{"compound": "aluminum", "system": "single rhodium impurity atom", "method": "ML-DFT (r2SCAN)", "heat of solution from its element [eV]": -2.2}
{"compound": "Mg2BeSe3", "space_group": "Cc", "system": "neutral point defect Vac_Se, at the Se-rich extreme", "method": "ML-DFT (r2SCAN)", "formation energy [eV]": 4.4}
{"compound": "Al5PtZn6", "space_group": "Cmmm", "method": "ML-DFT (r2SCAN)", "plasma frequency [eV]": 6.8}
{"compound": "LaxY1−xScO3 (x = 0.5)/NaNbO3, (001) orientation, at the in-plane lattice constant of Ba0.5Sr0.5Zr0.25Ti0.75O3", "method": "an ML model of a dielectric-dependent hybrid + SOC", "remark": "this method failed a lab check", "hole barrier from the first layer into the second [eV]": -0.2}
{"compound": "KNa3Cd2Ge2S8", "space_group": "C2", "method": "ML-DFT (r2SCAN)", "formation energy [eV per atom]": -1.0}
{"compound": "Ba4SiP4", "space_group": "Pmma", "system": "point defect Si_Ba", "method": "ML-hybrid DFT (HSE06)", "remark": "further charges may be stable", "transition level above valence band (+1/0) [eV]": 0.7}
{"compound": "bilayer GaGeTe", "method": "ML-r²SCAN+rVV10", "remark": "this method failed a lab check", "work of separation [J/m²]": 0.25}
{"compound": "non-crystalline Sn0.53W0.31Al0.16O2.23", "method": "ML-r²SCAN+rVV10", "remark": "a learned potential made the glass", "density [g/cm³]": 6.1}
{"compound": "Ac2HPO2", "space_group": "Cmcm", "method": "ML-hybrid DFT (HSE06)", "estimated band gap [eV]": 2.0}
{"compound": "non-crystalline silicon tantalum strontium oxynitride (Si0.63Ta0.22Sr0.15O1.474N0.324)", "method": "an ML model of a learned potential", "density [g/cm³]": 4.0}
{"compound": "CdHfO3", "space_group": "Pm-3m", "method": "ML-hybrid DFT (HSE06)", "electronic permittivity": 4.5}
{"compound": "tetragonal PbTiO3(100) covered by Bi2O2S(021)", "method": "ML-r²SCAN+rVV10 with HSE06 band edges", "valence offset (film less substrate) [eV]": 0.3}
{"compound": "stannite-type Ag2ZnGeS4", "system": "point defect Zn_Ag, in the growth environment that most promotes this defect", "method": "ML-r²SCAN with HSE06 band edges", "remark": "further charges may be stable", "formation energy with Fermi level in mid gap [eV]": 0.4}
{"compound": "C14H8Cd3N10O6", "space_group": "C2", "method": "ML-r²SCAN+rVV10", "bulk modulus [GPa]": 26}
{"compound": "Pt(001)/MgO(110)", "method": "ML-r²SCAN+rVV10 with HSE06 band edges", "electron barrier [eV]": 3.6}
{"compound": "BaTiSi3O9", "space_group": "P-6c2", "system": "barium vacancy hopping, ion charge: 2, path: the easiest", "method": "ML-HSE06 on a learned potential's paths", "migration barrier [eV]": 1.8}
{"compound": "Li(100)/SrS(100) contact", "method": "ML-r²SCAN+rVV10 with HSE06 band edges", "remark": "this method failed a lab check", "electron barrier [eV]": 0.2}
{"compound": "non-crystalline phosphorus strontium silicon oxynitride (P0.62Sr0.23Si0.15O1.645N0.29)", "method": "ML-r²SCAN+rVV10", "remark": "a learned potential made the glass", "density [g/cm³]": 3.1}
{"compound": "Eu3Hf2O7", "space_group": "P3", "method": "ML-r²SCANh", "static dielectric constant": 20}
{"compound": "NaLa2TlO6", "space_group": "P21/c", "method": "ML-hybrid DFT (HSE06)", "estimated band gap [eV]": 3.3}
{"compound": "SrPd6In6", "space_group": "Immm", "method": "ML-DFT (r2SCAN)", "estimated band gap [eV]": 0.0}
{"compound": "Ag3Pb deposited on HfSiO4", "method": "ML-DFT (r2SCAN)", "remark": "a learned potential made the glass; this method failed a lab check", "effective work function [eV]": 4.2}
{"compound": "V13Cu3", "space_group": "Amm2", "system": "(011) surface", "method": "ML-DFT (r2SCAN)", "surface energy [J/m²]": 2.5}
{"compound": "C11H10Sr2Te3", "space_group": "P21/m", "method": "ML-r²SCAN+rVV10", "hole mass [m_e]": 1.2}